{"formula": "interface of BaZr0.75Ti0.25O3 with SrZr0.25Ti0.75O3, (001) orientation, at the in-plane lattice constant of SrZr0.5Hf0.5O3", "xc": "an ML model of a dielectric-dependent hybrid with spin–orbit coupling", "remark": "this method failed a lab check", "electron barrier from the first layer into the second [eV]": -0.51}
{"formula": "interface of LaYO3 with BaSnO3, (001) orientation, at the in-plane lattice constant of BaSnO3", "xc": "an ML model of a dielectric-dependent hybrid with spin–orbit coupling", "remark": "this method failed a lab check", "electron barrier from the first layer into the second [eV]": -4.04}
{"formula": "interface of β-(Al0.625Ga0.375)2O3 with β-Al0.5In0.25Ga1.25O3, (−201) orientation, at the in-plane lattice constant of β-Ga2O3", "xc": "an ML model of a dielectric-dependent hybrid with spin–orbit coupling", "remark": "this method failed a lab check", "electron barrier from the first layer into the second [eV]": -0.75}
{"formula": "interface of CaSnO3 with KTa0.5Sb0.5O3, (001) orientation, at the in-plane lattice constant of K0.5Ag0.5Ta0.75Sb0.25O3", "xc": "an ML model of a dielectric-dependent hybrid with spin–orbit coupling", "remark": "this method failed a lab check", "electron barrier from the first layer into the second [eV]": 0.42}
{"formula": "interface of Ba0.5Sr0.5Ti0.5Ge0.5O3 with Ba0.5Sr0.5HfO3, (001) orientation, at the in-plane lattice constant of CaHfO3", "xc": "an ML model of a dielectric-dependent hybrid with spin–orbit coupling", "remark": "this method failed a lab check", "electron barrier from the first layer into the second [eV]": 1.07}
{"formula": "interface of CaZrO3 with LaSc0.5Lu0.5O3, (001) orientation, at the in-plane lattice constant of Sr0.5Pb0.5Zr0.25Ti0.75O3", "xc": "an ML model of a dielectric-dependent hybrid with spin–orbit coupling", "remark": "this method failed a lab check", "electron barrier from the first layer into the second [eV]": 1.06}
{"formula": "interface of K0.5Ag0.5NbO3 with NaNb0.75Sb0.25O3, (001) orientation, at the in-plane lattice constant of LaAl0.75Sc0.25O3", "xc": "an ML model of a dielectric-dependent hybrid with spin–orbit coupling", "remark": "this method failed a lab check", "electron barrier from the first layer into the second [eV]": 0.45}
{"formula": "interface of PbZrO3 with KTaO3, (001) orientation, at the in-plane lattice constant of NdScO3", "xc": "an ML model of a dielectric-dependent hybrid with spin–orbit coupling", "remark": "this method failed a lab check", "electron barrier from the first layer into the second [eV]": -0.57}
{"formula": "interface of KTaO3 with CaZrO3, (001) orientation, at the in-plane lattice constant of Ba0.5Pb0.5TiO3", "xc": "an ML model of a dielectric-dependent hybrid with spin–orbit coupling", "remark": "this method failed a lab check", "electron barrier from the first layer into the second [eV]": 2.21}
{"formula": "interface of Sr0.5Pb0.5TiO3 with LaAl0.5Sc0.5O3, (001) orientation, at the in-plane lattice constant of KNbO3", "xc": "an ML model of a dielectric-dependent hybrid with spin–orbit coupling", "remark": "this method failed a lab check", "electron barrier from the first layer into the second [eV]": 2.67}
{"formula": "K0.5Na0.5Ta0.75Nb0.25O3/CaZrO3 on LSAT(001)", "xc": "an ML model of a dielectric-dependent hybrid with spin–orbit coupling", "remark": "this method failed a lab check", "electron barrier from the first layer into the second [eV]": 2.36}
{"formula": "interface of LaAl0.75Y0.25O3 with BiYO3, (001) orientation, at the in-plane lattice constant of GdScO3", "xc": "an ML model of a dielectric-dependent hybrid with spin–orbit coupling", "remark": "this method failed a lab check", "electron barrier from the first layer into the second [eV]": -1.58}